Crystal & Space group & Case & Method & ΔEf [eV] \\
\hline
InAsN₂ & I-42d, no. 122 & neutral indium vacancy (V_In), In-rich regime & ML-DFT (r2SCAN) & 2.12 \\